Machine-learning estimates, not calculations

1. Rh(111) on ErMg(111): surrogate r²SCAN+rVV10 ideal work of separation 4.22 J/m²
2. Ce(001)/β-gallia-type Al2O3(100) stack: surrogate r²SCAN+rVV10 (remark: this method failed a lab check: a work of adhesion's change between two substrates) ideal work of separation 0.93 J/m²
3. Pm-3m TmAu(110) on P63mc GaN(11-20): surrogate r²SCAN+rVV10 (remark: this method failed a lab check: work of separation) ideal work of separation 2.15 J/m²
4. Ru(0001) on GeS(100): surrogate r²SCAN+rVV10 (remark: this method failed a lab check: work of separation) ideal work of separation 2.17 J/m²
5. TiAl(110) on BaO(100): surrogate r²SCAN+rVV10 (remark: this method failed a lab check: work of separation) ideal work of separation 1.68 J/m²
6. NbB2(0001) on ScSe(100): surrogate r²SCAN+rVV10 ideal work of separation 2.82 J/m²
7. NbIr(100) on BiFeO3(11-20): surrogate r²SCAN+rVV10 (remark: this method failed a lab check: work of separation) ideal work of separation 3.95 J/m²
8. P-6m2 NbN(10-11) on Pm-3m LaAlO3(110): surrogate r²SCAN+rVV10 (remark: this method failed a lab check: work of separation) ideal work of separation 2.63 J/m²
9. P6/mmm ThNi2(10-11) on R-3 TiNb3O6(10-11): surrogate r²SCAN+rVV10 (remark: this method failed a lab check: work of separation) ideal work of separation 1.71 J/m²
10. Pt(110) on Mg3Sb2(0001): surrogate r²SCAN+rVV10 (remark: this method failed a lab check: work of separation) ideal work of separation 3.33 J/m²
11. Re(10-10) on HgIn(01-12): surrogate r²SCAN+rVV10 ideal work of separation 2.69 J/m²
12. Ag(111) on GaAs(110): surrogate r²SCAN+rVV10 (remark: this method failed a lab check: work of separation) ideal work of separation 1.13 J/m²
13. Sb2Te(0001) on Pd3B(001): surrogate r²SCAN+rVV10 ideal work of separation 1.47 J/m²
14. Ru(0001) on YNi2(110): surrogate r²SCAN+rVV10 ideal work of separation 4.23 J/m²
15. Fd-3m ScNi2(110) on Im-3m V(110): surrogate r²SCAN+rVV10 ideal work of separation 4.69 J/m²
16. TiAl(101)/B-terminated NbB2(0001) stack: surrogate r²SCAN+rVV10 (remark: this method has passed no lab check, and failed one on pairs that react) ideal work of separation 4.46 J/m²
17. P63/mmc Mg(0001) on P4/mmm CuAu(101): surrogate r²SCAN+rVV10 ideal work of separation 2.36 J/m²
18. Ir3Si4(100) on monoclinic Al2O3(100): surrogate r²SCAN+rVV10 (remark: this method failed a lab check: work of separation) ideal work of separation 0.51 J/m²
19. La(111)/Ti5Si3(10−10) stack: surrogate r²SCAN+rVV10 (remark: this method has passed no lab check, and failed one on pairs that react) ideal work of separation 2.7 J/m²
20. Mo3Si(110) on Na(110): surrogate r²SCAN+rVV10 ideal work of separation 1.54 J/m²
21. La(111)/Li2O(111) stack: surrogate r²SCAN+rVV10 (remark: this method failed a lab check: a work of adhesion's change between two substrates) ideal work of separation 0.57 J/m²
22. MoSi2(101) on TbZn(110): surrogate r²SCAN+rVV10 ideal work of separation 3.06 J/m²
23. LaMg3(100) on LaOCl(001): surrogate r²SCAN+rVV10 (remark: this method failed a lab check: work of separation) ideal work of separation 0.4 J/m²
24. TaAs(101) on PbS(110): surrogate r²SCAN+rVV10 (remark: this method failed a lab check: work of separation) ideal work of separation 1.04 J/m²